ML estimates:

Within ML-DFT (r2SCAN), a BaV gate electrode on a-HfO₂ (remark: a learned potential made the glass) is found to have a unrelaxed work of separation of 2.48 J/m².
Within ML-DFT (r2SCAN), Ca₂Sr₃Al₆ (P4₂/n, no. 86) is found to have a plasma frequency of 2.09 eV.
Within ML-r2SCAN0, Na₂Sn₃O₆(O₂) (I-42d, no. 122) is found to have an electronic permittivity of 2.88.
Within ML-r2SCAN+rVV10, the (11-1) C₁₉H₂₁NO₃ surface (P1, no. 1) is found to have an ionization potential of 5.42 eV.
Within ML-DFT (r2SCAN), Zr₂Rh/4H-SiC(000-1) is found to have an interface energy of 0.84 J/m².
Within ML-DFT (r2SCAN), CaBiReO6 (P-421m) is found to have a shear modulus of 32.1 GPa.
Within ML-r2SCAN+rVV10, amorphous Se₀.₄₆Ga₀.₂₉Sb₀.₁₉S₀.₀₆ (remark: a learned potential made the glass) is found to have a formation energy of -0.44 eV/atom.
Tl₄In₂TeSeS₇ (Cmc2₁, no. 36) was studied in ML-DFT (r2SCAN), where its electronic permittivity by r2SCAN equals 8.4.
ordered Cs₃.₅Rb₀.₅SnO₄ (P222₁, no. 17) was studied in ML-r2SCAN+rVV10, where its shear modulus equals 11.7 GPa.
V₆MoAl (Amm2, no. 38) was studied in ML-DFT (PBEsol), where its predicted band gap equals 0.00 eV.
Within ML-hybrid DFT (HSE06), the (11-1) Hg₄As₆O₁₁ surface (C2/c, no. 15) (from the bulk band edges) is found to have an ionization potential of 6.37 eV.
Within ML-HSE06 with spin–orbit coupling, In0.75Al0.25P/Al0.0625Ga0.9375As on GaAs(001) (remark: this method failed a lab check) is found to have an electron barrier from the first layer into the second of -0.17 eV.
The point defect Al_Ge in Y₃CuGeO₇ (P6₃, no. 173) was studied in ML-r2SCAN with HSE06 band edges (remark: further charges may be stable), where its transition level above valence band (0/-1) equals 0.79 eV.
Within ML-r2SCAN+rVV10, the (001) surface of Ba2FCl3 (C2/m) is found to have an ionization potential of 7.36 eV.
Be₃Ge₉N₈O₄ (P1, no. 1) was studied in ML-hybrid DFT (HSE06), where its predicted band gap equals 2.45 eV.
LaSn on amorphous SiO2 was studied in ML-DFT (r2SCAN) (remark: a learned potential made the glass; this method failed a lab check), where its effective work function equals 3.18 eV.
amorphous Hf0.9Ca0.1O1.9 on monolayer MoSe2 was studied in ML-r2SCAN with hybrid band edges (remark: a learned potential made the glass; this method failed a lab check), where its electron barrier equals 2.20 eV.
amorphous Bi62Nb21Al17 oxide was studied in ML-r2SCAN+rVV10 (remark: a learned potential made the glass), where its Young's modulus equals 58 GPa.
Ca₂RhZn₃ (R-3m, no. 166) was studied in ML-DFT (r2SCAN), where its plasma frequency equals 4.84 eV.
VZnC (P2/m) was studied in ML-DFT (r2SCAN), where its bulk modulus equals 158 GPa.
Within ML-r2SCAN with HSE06 band edges, MoPt₂Si₃/AlN(000-1) (remark: this method failed a lab check) is found to have an electron barrier of 2.11 eV.
Within ML-DFT (r2SCAN), Cu₅Al₉MoS₂₀ (C2/m, no. 12) is found to have a predicted band gap of 0.08 eV.
SmLuAl₂O₆ (Pmc2₁, no. 26) was studied in ML-hybrid DFT (HSE06), where its electronic permittivity equals 3.79.
NiMnSe₂ (Ibam, no. 72) was studied in ML-r2SCAN+rVV10, where its plasma frequency equals 1.41 eV.
Within ML-HSE06 with spin–orbit coupling, the interface of InₓAl₁₋ₓP (x = 0.5625) with AlₓGa₁₋ₓAs (x = 0.125), pseudomorphic on In₀.₃₁₂₅Ga₀.₆₈₇₅As(001) (remark: this method failed a lab check) is found to have a hole barrier from the first layer into the second of -0.66 eV.
Within ML-DFT (r2SCAN), amorphous Si97Ti3 oxide (remark: a learned potential made the glass) is found to have a formation energy of -2.92 eV/atom.
SrLuSi₂O₆ (P2₁, no. 4) was studied in ML-r2SCAN+U, where its bulk modulus equals 94 GPa.
a crystalline V₃Pt gate electrode on a-Al₂O₃ was studied in ML-DFT (r2SCAN) (remark: a learned potential made the glass; this method failed a lab check), where its effective work function equals 4.22 eV.
Within ML-HSE06 with spin–orbit coupling, the interface of Si with In₀.₅Al₀.₁₂₅Ga₀.₃₇₅P, pseudomorphic on In₀.₂₅Ga₀.₇₅As(110) (remark: this method failed a lab check) is found to have an electron barrier from the first layer into the second of 0.55 eV.
Within ML-DFT (r2SCAN), a neutral Mg vacancy in MgCu2SnGe12Rh9 (Pmmm) (Mg-rich) is found to have a formation energy of 1.36 eV.
Cd₂TiGeO₆ (P2₁/c, no. 14) was studied in ML-DFT (r2SCAN) (remark: without LO-TO splitting), where its highest zone-center phonon frequency equals 767 cm⁻¹.
Within ML-r2SCAN+rVV10, the SnBi₂Te₄ homobilayer (remark: this method failed a lab check) is found to have a work of separation of 0.310 J/m².